# Approximate values from a learned model for possibly hypothetical materials

ML-r2SCAN+rVV10 gives ML PdS₂ in contact with AuIn₂(111) an unrelaxed work of adhesion of 0.52 J/m^2.
ML-r2SCAN+rVV10 gives monolayer BiOBr on Cu(100) an unrelaxed work of adhesion of 0.50 J/m^2.
ML-r2SCAN+rVV10 predicts that monolayer MoSe2 on In(001) has an unrelaxed work of adhesion of 0.41 J/m^2.
ML-r2SCAN+rVV10 predicts that monolayer HfS2 on Rh(111) has an unrelaxed work of adhesion of 1.64 J/m^2.
ML-r2SCAN+rVV10 predicts that ML ZrS₃ in contact with Zn(101̄0) has an unrelaxed work of adhesion of 0.38 J/m^2.
ML-r2SCAN+rVV10 predicts that ML PtSe₂ in contact with Td-WTe₂ has an unrelaxed work of adhesion of 0.27 J/m^2.
ML-r2SCAN+rVV10 predicts that monolayer arsenene on Au(110) has an unrelaxed work of adhesion of 1.00 J/m^2.
ML-r2SCAN+rVV10 predicts that ML α-In₂Se₃ (octahedral In down) in contact with Sb(011̄2) has an unrelaxed work of adhesion of 0.36 J/m^2.
ML-r2SCAN+rVV10 predicts that ML ZrS₂ in contact with ZrSiTe has an unrelaxed work of adhesion of 0.26 J/m^2.
ML-r2SCAN+rVV10 predicts that ML SnS₂ in contact with NbC(100) has an unrelaxed work of adhesion of 1.09 J/m^2.
ML-r2SCAN+rVV10 predicts that ML BiOI in contact with PdBi₂ has an unrelaxed work of adhesion of 0.29 J/m^2.
ML-r2SCAN+rVV10 gives ML Bi₂Te₃ in contact with TaN(110) an unrelaxed work of adhesion of 2.73 J/m^2.
ML-r2SCAN+rVV10 gives monolayer BiOCl on Pd(111) an unrelaxed work of adhesion of 0.61 J/m^2.
ML-r2SCAN+rVV10 predicts that ML α-In₂Se₃ (tetrahedral In down) in contact with Re(101̄0) has an unrelaxed work of adhesion of 4.63 J/m^2.
ML-r2SCAN+rVV10 gives ML PtS₂ in contact with Au(100) an unrelaxed work of adhesion of 0.85 J/m^2.
ML-r2SCAN+rVV10 predicts that ML ZrS₃ in contact with Re(0001) has an unrelaxed work of adhesion of 3.40 J/m^2.
ML-r2SCAN+rVV10 gives ML WSi₂N₄ in contact with TiC(100) an unrelaxed work of adhesion of 0.40 J/m^2.
ML-r2SCAN+rVV10 gives ML ZrSe₂ in contact with Ir(110) an unrelaxed work of adhesion of 1.85 J/m^2.
ML-r2SCAN+rVV10 predicts that ML BiOI in contact with Ti(101̄1) has an unrelaxed work of adhesion of 1.37 J/m^2.
ML-r2SCAN+rVV10 gives ML HfSe₂ in contact with Ta(100) an unrelaxed work of adhesion of 2.21 J/m^2.
ML-r2SCAN+rVV10 gives ML SnS in contact with Ir(110) an unrelaxed work of adhesion of 3.60 J/m^2.
ML-r2SCAN+rVV10 gives monolayer PdSe2 on graphite an unrelaxed work of adhesion of 0.33 J/m^2.
ML-r2SCAN+rVV10 gives monolayer HfSe2 on RhTe2 an unrelaxed work of adhesion of 0.28 J/m^2.
ML-r2SCAN+rVV10 gives ML MoSSe (Se side down) in contact with Ir(111) an unrelaxed work of adhesion of 1.17 J/m^2.
ML-r2SCAN+rVV10 predicts that monolayer SnO on Pd(100) has an unrelaxed work of adhesion of 2.52 J/m^2.
ML-r2SCAN+rVV10 gives monolayer InSe on TiN(100) an unrelaxed work of adhesion of 0.60 J/m^2.
ML-r2SCAN+rVV10 gives ML MoSSe (Se side down) in contact with V(110) an unrelaxed work of adhesion of 1.84 J/m^2.
ML-r2SCAN+rVV10 gives monolayer BiOBr on PdBi2 an unrelaxed work of adhesion of 0.28 J/m^2.
ML-r2SCAN+rVV10 gives monolayer PtSe2 on Sb(01-12) an unrelaxed work of adhesion of 0.39 J/m^2.
ML-r2SCAN+rVV10 gives ML GeS in contact with Ti(101̄1) an unrelaxed work of adhesion of 5.44 J/m^2.
ML-r2SCAN+rVV10 predicts that monolayer PtSe2 on 1T-TaSe2 has an unrelaxed work of adhesion of 0.29 J/m^2.
ML-r2SCAN+rVV10 predicts that monolayer GeSe on Sb(0001) has an unrelaxed work of adhesion of 0.36 J/m^2.